At the ML-r2SCAN level, Ni<sub>3</sub>In<sub>2</sub>Si<sub>3</sub>O<sub>12</sub> [Pnma] shows a compression modulus of 154 GPa. At the ML-r2SCAN level, Tc<sub>3</sub>WRu [R-3m] shows a plasma energy of 5.99 eV. According to ML-r²SCAN+rVV10, MgCO<sub>3</sub>(10-14) with a Cu<sub>2</sub>SnTe<sub>3</sub>(010) overlayer (remark: this method failed a lab check) has a work of separation per unit area of 0.22 J m-2. According to ML-r²SCAN+U, Sr<sub>2</sub>CoPO<sub>6</sub> [R-3] (remark: without LO-TO splitting) has a maximum zone-center phonon frequency (no LO-TO splitting) of 871 1/cm. According to ML-r²SCAN+rVV10, the (0001) surface plane of Bi<sub>2</sub>Mg<sub>2</sub>Te<sub>2</sub>Se<sub>3</sub> [P-3m1] has a valence band maximum below the vacuum level of 5.68 eV. At the ML-r²SCAN+rVV10 level, K(110) on a Mo<sub>2</sub>N(001) (anti-anatase type) substrate (remark: this method failed a lab check) shows an interface separation energy of 0.90 J m-2. At the ML-r2SCAN level, Y<sub>2</sub>Pt<sub>2</sub>Pb [P4/mbm] shows a plasma energy of 4.68 eV. According to ML-r2SCAN, BaMg<sub>2</sub>PtAl [P4/mmm] has a plasma energy of 3.06 eV. At the ML-r2SCAN level, the (111) surface of CoGa [Pm-3m] shows a surface energy per unit area of 1.90 J m-2. According to ML-r²SCAN+rVV10, Ir(111) on Ti2N(111) (anti-rutile structure) (remark: this method failed a lab check) has an interface separation energy of 4.45 J m-2. According to ML-r2SCAN, the (011) surface of SnBi7Sb8Pd40 [P-1] has a work function φ of 4.50 eV. According to ML-HSE06 + spin-orbit coupling, an AlP<sub>0.4375</sub>As<sub>0.5625</sub>/AlP<sub>0.5</sub>As<sub>0.5</sub> heterostructure, pseudomorphic on GaAs(001) (remark: this method failed a lab check) has a conduction band offset (second layer relative to the first layer) of -0.03 eV. According to ML-r²SCAN+rVV10 with HSE06 band edges, Ta<sub>2</sub>GaC(0001)/ZnSnP<sub>2</sub>(101) (remark: this method failed a lab check) has a Schottky barrier height for electrons of 1.05 eV. According to ML-r²SCAN with HSE06 band edges, a S-on-Si antisite in In<sub>2</sub>SiS<sub>4</sub> [C2/m] (remark: further charges may be stable) has an acceptor ionization energy (0/-) of 0.35 eV. According to ML-HSE06, Tl<sub>2</sub>SnF<sub>6</sub> [P-3m1] has a predicted E<sub>gap</sub> of 5.58 eV. At the ML-r2SCAN level, La2Pt4AgGa3 [P-4m2] shows a compression modulus of 123 GPa. According to ML-r²SCAN on a learned potential's paths, Vac<sub>Be</sub> migration in BeGaB [F-43m] (path: the easiest) has a diffusion barrier of 1.38 eV. According to ML-r2SCAN, YNb4N6 [Cmcm] has a heat of formation of -1.43 eV atom⁻¹. According to ML-HSE06 + spin-orbit coupling, a GaAs/MgS<sub>0.5625</sub>Se<sub>0.3125</sub>Te<sub>0.125</sub> heterostructure, pseudomorphic on Cd<sub>0.5625</sub>Mg<sub>0.4375</sub>S(001) (remark: this method failed a lab check) has a valence band offset (first layer relative to the second layer) of 1.57 eV. At the ML-r²SCAN+U level, Mn<sub>3</sub>Mo<sub>2</sub>Ge<sub>3</sub>O<sub>12</sub> [Ia-3d] shows an electron effective mass m* of 0.41 m0. At the ML-r2SCAN level, TiBi<sub>3</sub> [Pm-3m] shows an average linear thermal expansivity at room temperature of 18.3 ppm/K. According to ML-r²SCAN+rVV10, amorphous Al66B34 oxynitride with 11% N (remark: a learned potential made the glass) has a tensile modulus of 130 GPa. At the ML-r²SCAN+rVV10 level, YInSe<sub>3</sub> [Pm] (T/K = 300) shows a lattice thermal conductivity without isotope scattering of 2.00 W/mK. According to ML-r²SCAN+rVV10, K3GaF6 [Fm-3m] has an electron effective mass m* of 0.57 m0.